Neural-network predictions for materials that may not exist (not simulated directly)

ML-r2SCAN run on orthorhombic Cu₁₁Ga₃ (space group Amm2, no. 38) finished: imaginary relative permittivity (2nk) at 633 nm = 7.7
ML-r2SCAN run on orthorhombic Ag₁₂Sc₃Sn (space group Cmmm, no. 65) finished: imaginary relative permittivity (2nk) at 633 nm = 14.6
ML-r2SCAN run on orthorhombic Sr₂HfTi₃Al₆Ga₄ (space group Pmc2₁, no. 26) finished: imaginary relative permittivity (2nk) at 633 nm = 22.1
ML-r2SCAN run on hexagonal Sc₃Pd₂Ag₃ (space group P6̄2m, no. 189) finished: imaginary relative permittivity (2nk) at 633 nm = 13.5
ML-r2SCAN run on tetragonal N₂Ir₄Ge₃Sb (space group P4̄m2, no. 115) finished: imaginary relative permittivity (2nk) at 633 nm = 14.9
ML-r2SCAN run on tetragonal ZrPt₄In₃ (space group P4/mmm, no. 123) finished: imaginary relative permittivity (2nk) at 633 nm = 19.2
ML-r2SCAN run on orthorhombic CaRhAgZn₂ (space group Imm2, no. 44) finished: imaginary relative permittivity (2nk) at 633 nm = 16.4
ML-r2SCAN run on Ca3MgScZn4Cu14 (space group Cm) finished: imaginary relative permittivity (2nk) at 633 nm = 11.3
ML-r2SCAN run on monoclinic Sc₆RuZn₃ (space group P2₁/m, no. 11) finished: imaginary relative permittivity (2nk) at 633 nm = 18.2
ML-r2SCAN run on tetragonal ScTiCu₄RuGa (space group P4/mmm, no. 123) finished: imaginary relative permittivity (2nk) at 633 nm = 19.9
ML-r2SCAN run on tetragonal NbZrIr₂ (space group P4/mmm, no. 123) finished: imaginary relative permittivity (2nk) at 633 nm = 24.4
ML-r2SCAN run on orthorhombic Y₃HfRhPt₂Zn₂ (space group Cmmm, no. 65) finished: imaginary relative permittivity (2nk) at 633 nm = 13.5